Machine-learning estimates, not calculations

With ML-predicted HSE06, we obtain for a complex of Au on the C site and Ti in place of one Si atom in 4H-SiC (remark: shallow levels aren't counted) a charge transition level (+2/+1) below the conduction band minimum of 3.02 eV.